Estimates from a network trained on simulations:

ML-HSE predicts that Br8Ca3Cu (space group Pmm2) has an estimated least direct gap of 1.75 eV. ML-r²SCAN predicts that Y2GaN3 (space group Cmc21) has an estimated least direct gap of 2.37 eV. ML-HSE predicts that Al3Ga3In4N2O12 (space group P-6m2) has an estimated least direct gap of 2.70 eV. ML-r2SCAN+rVV10 gives As4BiK9S16 (space group P21212) an estimated least direct gap of 2.01 eV.